Machine-learning estimates, not calculations

compound	space group	system	theory	remark	thermodynamic charge transition level (-2/-3) from the valence band [eV]
monoclinic HfO2	P21/c	La atom occupying a Hf site paired with interstitial Fe	ML-predicted HSE06	shallow levels aren't counted	5.64